Read every value below as a machine-learned estimate of what the stated method would give, not as a calculation or measurement. Some random noise has been added.

In this work, the pair binding energy (positive = bound) for neutral defects for Mo on Si's site next to Sc on Si's site in diamond cubic Si (Fd-3m) at the ML-predicted HSE06 level is about 2.2 eV.
When the Au_Si–Sc_Si center in Si is treated with ML-predicted HSE06, the E_b (positive if bound) for neutral pair from neutral constituents is 1.5 eV.
The pairing energy (neutral pair from neutral constituents, positive if bound) obtained with ML-predicted HSE06 for Zr on Si's site next to interstitial N in diamond cubic Si (Fd-3m) is 2.04 eV.
Q: What is the ML-predicted HSE06 overall binding energy for a monovacancy with one Ga and three Al substituted in its first shell in Ge (germanium) (remark: all defects neutral)? A: about 1.8 eV.
Checked the ML-predicted HSE06 binding energy of the complex (neutral pair from neutral constituents, > 0 is attractive) for the Br–Cl complex (Br_Ge–Cl_Ge) in Ge (germanium) and got about 2.0 eV.
With the ML-predicted HSE06 functional, the binding energy (positive if they attract) (between neutral defects) for Te on Ge's site next to interstitial Ta in diamond-cubic Ge (Fd-3m) works out to 1.20 eV.
We consider the Ca–H complex (Ca_Si–H_Si) in diamond cubic Si (Fd-3m, no. 227), for which the ML-predicted HSE06 binding energy Eb (neutral pair from neutral constituents, > 0 is attractive) is about 3.14 eV.
The ML-predicted HSE06 prediction for the binding energy Eb (neutral pair from neutral constituents, isolated defects minus complex) of an Al–Au defect pair (Al_Si–Au_i) in zinc-blende SiGe (F-43m, ordered alloy phase) is about 0.8 eV.
The binding energy (positive if they attract) (between neutral defects) obtained with ML-predicted HSE06 for substitutional W next to Co in an interstitial position in silicon is about 1.62 eV.
Here the pair binding energy (isolated defects minus complex) for neutral defects for a substitutional Nb atom paired with a substitutional F atom in Si is given by ML-predicted HSE06 as about 2.65 eV.
Checked the ML-predicted HSE06 binding energy (positive if they attract) (between neutral defects) for a niobium substitutional adjacent to an yttrium substitutional (Nb_Si–Y_Si) in diamond cubic Si (No. 227) and got 3.76 eV.
In ML-predicted HSE06, the interstitial-to-cluster binding energy associated with the complex formed when interstitial Ru joins a dopant-vacancy complex of composition As2V in Ge (remark: all defects neutral) is 3.3 eV.
For Cd on Ge's site next to interstitial S in zinc-blende SiGe (F-43m, an ordered alloy), ML-predicted HSE06 gives the binding energy (positive if they attract) (between neutral defects) as 1.3 eV.
ML-predicted HSE06 predicts the complex binding energy for neutral pair from neutral constituents (positive = bound) for ruthenium in an interstitial position neighboring silicon-site copper in zincblende Si0.5Ge0.5 (ordered mixed crystal) to be 2.12 eV.
